Crystal; Space group; Case; Theory; Remark; Result
TaLuO₄; P2/c; F at the O position; ML-r²SCAN with HSE06 band edges; further charges may be stable; (+/0) level relative to the valence band maximum 4.63 eV
InZrIr₂; R3̄m; -; ML-r²SCAN; -; estimated bandgap 0.00 eV
ScNa₂F₅; Pnma; -; ML-r²SCAN; -; me* 13.0 m_0
Pd₆La₃Ca₄Sr₈(221̄) surface; C2/c; -; an ML model of the study of adsorption in HSE06 (starting from r²SCAN's structures); -; HSE06 ΔE_ads(H) -0.84 eV
Sn₂Ti₂Rb₂O; I4/mmm; -; ML-r²SCAN; -; heat of formation -0.97 eV per atom
scheelite-type LuAsO₄(001) surface; -; -; ML-r²SCAN; -; E_vac − E_VBM 7.81 eV
Mg₃NbTi₄(201) surface; P4/mmm; -; ML-r²SCAN; -; WF 3.85 eV
Rb3Ti2Cl9; Cmc21; -; ML-r²SCAN+rVV10; -; effective mass (holes) 13.9 m_0